Surrogate-model predictions

Calculations on orthorhombic ThSe$_{2}$(100) covered by cubic BP(100) with ML-predicted r2SCAN+rVV10 yield a work of interfacial separation of 1.7 J m⁻². With ML-predicted r2SCAN+rVV10, we obtain for tetragonal NbAs(001) covered by monoclinic TaAs$_{2}$(10-1) a work of interfacial separation of 3.3 J m⁻². With ML-predicted r2SCAN+rVV10, we obtain for monoclinic In$_{2}$Ge$_{2}$O$_{7}$(010) covered by cubic AuZn(110) (remark: this method failed a lab check: work of separation) a work of interfacial separation of 1.9 J m⁻². Calculations on W(110) on NbB(111) (CrB structure) with ML-predicted r2SCAN+rVV10 (remark: this method has passed no lab check, and failed one on pairs that react) yield a work of separation (WoS) of 5.3 J m⁻².